Machine-learning estimates, not calculations

## β-Ga2O3, O_i defect immediately neighbouring the Ga vacancy
ML-predicted HSE06 results
complex binding energy, v_Ga(+1) + O_i(+1) → v_Ga–O_i(+2): 1.82 eV

## 4H-SiC, Cl_Si substitution next to substitutional silicon on the carbon sublattice
ML-estimated HSE06 results
binding energy (attraction positive) for Cl_Si(+3) + Si_C(0) → Cl_Si–Si_C(+3): 1.35 eV

## ferroelectric orthorhombic HfO2, P at an O site paired with a W_Hf substitution
ML-predicted HSE06 results
pair binding energy (P_O(+5) + W_Hf(+2) → P_O–W_Hf(+7)): -0.89 eV

## diamond cubic Si [Fd-3m], nearest-neighbor pair of a Cu_i interstitial and Se at a Si site
ML-predicted HSE06 results
binding energy with the Fermi level at the conduction band's bottom: 0.78 eV

## diamond-cubic Ge [Fd-3m], Sr_Ge-Zn_Ge complex
surrogate HSE06 results
binding energy in the neutral charge state: 1.56 eV

## bixbyite Y2O3, nearest-neighbor pair of interstitial cobalt and phosphorus on the yttrium site
ML-HSE06 results
stabilization energy of the pair in P_Y(-2) + Co_i(0) → P_Y–Co_i(-2): 1.83 eV

## monoclinic ZrO2, Cd_Zr-K_i complex
ML-predicted HSE06 results
binding energy (Fermi level at mid-gap): 0.94 eV

## wurtzite AlN [P63mc], single Sn atom replacing Al with the Al monovacancy as its nearest neighbour
ML-HSE06 results
binding energy (positive if they attract) (Sn_Al(+1) + v_Al(+1) → Sn_Al–v_Al(+2)): -0.43 eV

## hexagonal La2O3, silicon substituting for oxygen beside a Si_La substitution
surrogate HSE06 results
binding energy (positive if they attract) (between neutral defects): 3.22 eV

## diamond, complex of Be occupying one C site and the O_i defect at nearest-neighbour separation
estimated HSE06 results
neutral complex dissociation energy: 3.89 eV

## α-Al2O3 [R-3c], single Y atom replacing Al immediately neighbouring the P-on-O substitution
estimated HSE06 results
association energy for P_O(-1) + Y_Al(0) → P_O–Y_Al(-1): 0.09 eV

## zinc-blende GaAs, complex of the F-on-As substitution and a vacancy on the As sublattice at nearest-neighbour separation
ML-predicted HSE06 results
energy gain upon F_As(0) + v_As(-1) → F_As–v_As(-1): 0.97 eV